Estimates for ideal, clean interfaces

Task: estimate the ML-estimated r2SCAN+rVV10 result for TiSi₂(001) (Cmcm)/hexagonal VB₂(10-11).
Answer: work of separation W_sep 2.75 J/m2

Q: What does ML-estimated r2SCAN+rVV10 give for Immm Nb3B4(101) on Pm-3m CoAl(100)?
A: The work of separation W_sep is 5.89 J/m2.

Q: What does ML-estimated r2SCAN+rVV10 give for orthorhombic ScGe(001)/tetragonal NbPd₃(001)?
A: The work of separation W_sep is 3.36 J/m2.

Task: estimate the ML-estimated r2SCAN+rVV10 result for bct In(101)/orthorhombic ScGe₂(021).
Answer: work of separation W_sep 1.31 J/m2

Q: What does ML-estimated r2SCAN+rVV10 give for hexagonal NbSe₂(0001)/rhombohedral Sb₂Te₂Se(0001) (remark: this method failed a lab check: work of separation)?
A: The work of separation W_sep is 0.32 J/m2.

Task: estimate the ML-estimated r2SCAN+rVV10 result for cubic ScPt₃(100)/cubic NbN(100).
Answer: work of separation W_sep 3.12 J/m2

Task: estimate the ML-estimated r2SCAN+rVV10 result for monoclinic AlNbO₄(20-1)/monoclinic ZrO₂(110).
Answer: work of separation W_sep 1.32 J/m2

Task: estimate the ML-estimated r2SCAN+rVV10 result for Pb(001) on NaTaO3(001) (orthorhombic perovskite structure) (remark: this method failed a lab check: a work of adhesion's change between two substrates).
Answer: work of separation W_sep 0.37 J/m2

Q: What does ML-estimated r2SCAN+rVV10 give for α-Ti₃SiC₂(10-12)/C11b TaNi₂(001)?
A: The work of separation W_sep is 4.38 J/m2.

Q: What does ML-estimated r2SCAN+rVV10 give for rhombohedral Ni₃C(01-12)/trigonal GaPO₄(10-12) (remark: this method failed a lab check: work of separation)?
A: The work of separation W_sep is 1.81 J/m2.

Task: estimate the ML-estimated r2SCAN+rVV10 result for monoclinic MoO₂(010)/orthorhombic LaInO₃(110) (remark: this method failed a lab check: work of separation).
Answer: work of separation W_sep 1.2 J/m2

Q: What does ML-estimated r2SCAN+rVV10 give for orthorhombic ZnCl₂(100)/B1 NaI(100)?
A: The work of separation W_sep is 0.36 J/m2.

Q: What does ML-estimated r2SCAN+rVV10 give for cubic Na₂Se(110)/half-Heusler LiAlSi(110)?
A: The work of separation W_sep is 0.61 J/m2.

Q: What does ML-estimated r2SCAN+rVV10 give for orthorhombic Ag₅SbS₄(010)/tetragonal Tb₂O₂Te(103)?
A: The work of separation W_sep is 0.62 J/m2.

Q: What does ML-estimated r2SCAN+rVV10 give for tetragonal Mo₅Si₃(101)/α-Al(111)?
A: The work of separation W_sep is 3.38 J/m2.

Task: estimate the ML-estimated r2SCAN+rVV10 result for trigonal Ge₂Sb₂Te₅(0001)/trigonal SrMg₂N₂(0001).
Answer: work of separation W_sep 0.51 J/m2

Task: estimate the ML-estimated r2SCAN+rVV10 result for P-62m Pd2Si(10-10) on Fd-3m TiW(110) [bcc (110)].
Answer: work of separation W_sep 4.32 J/m2

Q: What does ML-estimated r2SCAN+rVV10 give for tetragonal MoSi₂(101)/trigonal TiTe₂(0001)?
A: The work of separation W_sep is 0.76 J/m2.

Q: What does ML-estimated r2SCAN+rVV10 give for Ga(010) on tungsten carbide-structured TaN(10−10) (remark: this method has passed no lab check, and failed one on pairs that react)?
A: The work of separation W_sep is 1.39 J/m2.

Q: What does ML-estimated r2SCAN+rVV10 give for orthorhombic KAuO₂(001)/monoclinic As₂Te₃(001)?
A: The work of separation W_sep is 0.22 J/m2.

Task: estimate the ML-estimated r2SCAN+rVV10 result for hexagonal close-packed Lu(10-10)/low-pressure Mg₃BN₃(10-10) (remark: this method failed a lab check: work of separation).
Answer: work of separation W_sep 2.32 J/m2

Task: estimate the ML-estimated r2SCAN+rVV10 result for monoclinic Gd₃BiO₃(100)/tetragonal BaWO₄(001).
Answer: work of separation W_sep 0.84 J/m2

Task: estimate the ML-estimated r2SCAN+rVV10 result for hexagonal Zr₃Al₃C₅(0001)/cubic InAs(110) (remark: this method failed a lab check: work of separation).
Answer: work of separation W_sep 1.56 J/m2

Q: What does ML-estimated r2SCAN+rVV10 give for Cu₃Au(111) on Cu₂O(111) (remark: this method failed a lab check: a work of adhesion's change between two substrates)?
A: The work of separation W_sep is 1.88 J/m2.

Task: estimate the ML-estimated r2SCAN+rVV10 result for NaCl-type GdSb(100)/trigonal CdAs₂O₆(10-12) (remark: this method failed a lab check: work of separation).
Answer: work of separation W_sep 1.89 J/m2

Task: estimate the ML-estimated r2SCAN+rVV10 result for face-centered cubic Pd(100)/D019 Ti₃Al(20-21).
Answer: work of separation W_sep 5.65 J/m2

Task: estimate the ML-estimated r2SCAN+rVV10 result for cubic NaCl(100)/orthorhombic In₄Se₃(010).
Answer: work of separation W_sep 0.17 J/m2

Task: estimate the ML-estimated r2SCAN+rVV10 result for P63/mmc Zr(0001) on Cmcm HfGe2(021).
Answer: work of separation W_sep 3.32 J/m2

Task: estimate the ML-estimated r2SCAN+rVV10 result for Fm-3m Cu(111) on Fm-3m Pb(111).
Answer: work of separation W_sep 1.94 J/m2

Task: estimate the ML-estimated r2SCAN+rVV10 result for α-Ga(111)/zircon-type TbPO₄(100) (remark: this method failed a lab check: work of separation).
Answer: work of separation W_sep 0.67 J/m2

Q: What does ML-estimated r2SCAN+rVV10 give for cubic GaN(110)/hexagonal SrAgP(10-10)?
A: The work of separation W_sep is 1.09 J/m2.

Q: What does ML-estimated r2SCAN+rVV10 give for hexagonal Be(0001)/tetragonal MnO₂(100) (remark: this method failed a lab check: work of separation)?
A: The work of separation W_sep is 2.33 J/m2.